Neural-network predictions.

cubic Zn₄As₆N₁₂Se [I4̄3m]
functional: ML-DFT-r2SCAN
width of the largest phonon bandgap: 126 cm⁻¹

Cu2RuOF6 [Cc]
functional: ML-DFT-r2SCAN
width of the largest phonon bandgap: 105 cm⁻¹